Cs4CuAgAs2 (C2/m), Sr on Cs's site by ML-r2SCAN with HSE06 band edges (remark: further charges may be stable) -> transition level above valence band (0/-1) 1.62 eV